Predictions of a model fitted to DFT for possibly hypothetical materials (not simulated directly).

ML-r²SCAN+rVV10 run on amorphous 50.8ZrO₂-36.2HfO₂-13Ta₂O₅ (mol%) (remark: a learned potential made the glass) finished: Young's modulus of elasticity = 131 GPa
ML-r²SCAN+rVV10 run on amorphous C₄₀N₃₃Si₂₇ (mass density 1.830 g cm⁻³) (remark: a learned potential made the glass) finished: Young's modulus of elasticity = 101 GPa